These calculated values have been blurred a little, so none is exact

Calculations on O on Se's site next to interstitial H in 2H-WSe2 in P63/mmc with approximate HSE06 yield an acceptor level (0/−) below E_c of -0.87 eV.

With approximate HSE06, we obtain for Zr on Ga's site next to Zr on Ga's site in beta-Ga2O3 in C2/m a binding energy of the complex (Fermi level at the host's own trapped hole's level, energy released on pairing) of -0.07 eV.

With approximate HSE06, we obtain for a complex of lithium in an interstitial position and an aluminum dopant on a hafnium site (Li_i–Al_Hf) in monoclinic HfO2 a donor level (+/0) above E_v of 0.85 eV.

With approximate HSE06, we obtain for a complex of a scandium dopant on an aluminum site and a lithium dopant on an aluminum site (Sc_Al–Li_Al) in AlN a double acceptor level (−/2−) above E_v of 1.77 eV.

With approximate HSE06, we obtain for C on Al's site next to Cl on O's site in α-Al2O3 in R-3c (remark: C_Al–Cl_O can rearrange into a lower defect) a double donor level (2+/+) above E_v of 4.41 eV.

With approximate HSE06, we obtain for a complex of a tungsten dopant on a hafnium site and a scandium dopant on a hafnium site (W_Hf–Sc_Hf) in ordered Hf0.5Zr0.5O2 in Pc (ordered alloy) a donor level (+/0) above E_v of 3.83 eV.

With approximate HSE06, we obtain for a complex of a silicon dopant on an aluminum site and a carbon dopant on an arsenic site (Si_Al–C_As) in AlAs a binding energy of the complex (Fermi level in the middle of the gap, energy released on pairing) of 0.15 eV.

With approximate HSE06, we obtain for a complex of a vacancy on the silicon sublattice and a titanium dopant on a silicon site (V_Si–Ti_Si) in β-Si3N4 (remark: the host may rearrange around Ti_Si–v_Si(-2); Ti_Si–v_Si can rearrange into a lower defect; v_Si can rearrange into a lower defect) a binding energy of the complex ((Ti_Si–V_Si)^{2-} formed from Ti_Si^{0} + V_Si^{2-}, energy released on pairing) of 0.49 eV.

Calculations on C on N's site next to Zn on Ga's site in wurtzite GaN in P63mc with approximate HSE06 yield a transition level (4+/−) below E_c of 2.29 eV.

Calculations on palladium diffusing interstitially in HfSiO4 in I4_1/amd (zircon-type, q = 0) with approximate r2SCAN yield a [0 0 1] migration barrier of 0.33 eV.

With approximate r2SCAN, we obtain for Mg migration by the interstitial mechanism in BeO in P63mc (wurtzite, charge +2) (remark: In r2SCAN a form with the displaced host atom further from the guest, or the host further rearranged, lies up to 0.2 eV below the lowest compact form) a migration barrier within the (0 0 1) plane of 1.07 eV.

With approximate r2SCAN, we obtain for zinc diffusing interstitially in In2O3 in Ia-3 (bixbyite, q = +2) an E_m (3D) of 0.44 eV.

With approximate r2SCAN, we obtain for manganese diffusing interstitially in Sc2O3 in Ia-3 (bixbyite, q = +3, unpaired electrons: 4) an E_m (3D) of 1.08 eV.

Calculations on B on Ga's site next to O on As's site in zinc-blende GaAs in F-43m with approximate HSE06 yield a binding energy of the complex ((B_Ga–O_As)^{+} formed from B_Ga^{0} + O_As^{+}, energy released on pairing) of 0.54 eV.

With approximate HSE06, we obtain for a zinc divacancy (V_Zn–V_Zn) in InGaZnO4 in P2/m (ordered alloy) (remark: v_Zn–v_Zn(-4) may not be converged; v_Zn–v_Zn can rearrange into a lower defect) a binding energy of the complex (Fermi level at the conduction band minimum, energy released on pairing) of -1.18 eV.

With approximate HSE06, we obtain for a complex of a vacancy on the silicon sublattice and a boron dopant on a silicon site (V_Si–B_Si) in 4H-SiC (remark: B_Si–v_Si(0) can rearrange into a lower defect; B_Si–v_Si can rearrange into a lower defect) an acceptor level (0/−) above E_v of 0.82 eV.

With approximate HSE06, we obtain for a complex of an aluminum dopant on a tin site and an aluminum dopant on a tin site (Al_Sn–Al_Sn) in rutile SnO2 a donor level (+/0) below E_c of 2.2 eV.

With approximate r2SCAN, we obtain for germanium diffusing interstitially in CdTe (q = +2) an E_m (3D) of 0.35 eV.

With approximate r2SCAN, we obtain for iron diffusing interstitially in Y2O3 in Ia-3 (bixbyite, q = +3, unpaired electrons: 5) an E_m (3D) of 1.08 eV.

With approximate HSE06, we obtain for a complex of a tin dopant on an indium site and a tin dopant on an indium site (Sn_In–Sn_In) in InP a binding energy of the complex (neutral defects, energy released on pairing) of -0.46 eV.

With approximate HSE06, we obtain for Ge on Si's site next to a vacancy of Si in diamond cubic Si in Fd-3m (remark: the host may rearrange around Ge_Si–v_Si(-2); the host may rearrange around v_Si(-2)) a binding energy of the complex ((Ge_Si–V_Si)^{2-} formed from Ge_Si^{0} + V_Si^{2-}, energy released on pairing) of -0.09 eV.

With approximate r2SCAN, we obtain for Pd migration by the interstitial mechanism in GaP in F-43m (zinc-blende, charge 0) an E_m (3D) of 0.25 eV.

Calculations on indium diffusing interstitially in ZrO2 in P2_1/c (monoclinic, q = +1) with approximate r2SCAN yield a migration barrier within the (1 0 0) plane of 1.81 eV.

Calculations on a complex of a vacancy on the germanium sublattice and a fluorine dopant on an oxygen site (V_Ge–F_O) in hexagonal GeO2 with approximate HSE06 (remark: F_O–v_Ge can rearrange into a lower defect; v_Ge can rearrange into a lower defect) yield a binding energy of the complex ((F_O–V_Ge)^{-} formed from F_O^{+} + V_Ge^{2-}, energy released on pairing) of 3.63 eV.

Calculations on a complex of oxygen in an interstitial position and fluorine in an interstitial position (O_i–F_i) in zincblende Si0.5Ge0.5 in F-43m (ordered alloy) with approximate HSE06 (remark: F_i can rearrange into a lower defect) yield a binding energy of the complex ((F_i–O_i)^{-} formed from F_i^{-} + O_i^{0}, energy released on pairing) of 0.18 eV.

With approximate HSE06, we obtain for a complex of a vacancy on the oxygen sublattice and a gallium dopant on a magnesium site (V_O–Ga_Mg) in MgO a double donor level (2+/+) above E_v of 3.22 eV.

With approximate HSE06, we obtain for a nitrogen–boron divacancy (V_N–V_B) in hexagonal BN (remark: the host may rearrange around v_B–v_N(+1); v_B can rearrange into a lower defect) a binding energy of the complex ((V_B–V_N)^{+} formed from V_B^{0} + V_N^{+}, energy released on pairing) of 3.75 eV.